Machine-learning estimates, not calculations

{"formula": "rhombohedral NaInS2(10-14)/cubic CdTe(110) stack", "xc": "ML-predicted r²SCAN+rVV10", "interface separation energy [J/m²]": 0.3}